# Values estimated by a neural network (not simulated directly)

Within ML-r2SCAN+rVV10 with HSE06 band edges, P63/mmc Zr(0001) on C2/m CuNbO3(021) (remark: this method failed a lab check) is found to have a Schottky barrier to the conduction band of 0.3 eV. LaGa2(0001) deposited on SrTiN2(001) was studied in ML-r2SCAN+rVV10 with HSE06 band edges (remark: this method failed a lab check), where its Schottky barrier to the conduction band equals 0.3 eV.